Neural-network predictions for possibly hypothetical materials (not simulated directly).

Within ML-evGW0, SmHSeO3 (Pmn21) (remark: 4f levels left out) is found to have an estimated band gap of 6.78 eV.